NdTeBr in P4/nmm, No. 129 / ML-r2SCAN and r2SCAN+rVV10 / static dielectric constant 15.9
SiCrTaO6 in P42nm, No. 102 / ML-PBEsol+U / static dielectric constant 19.3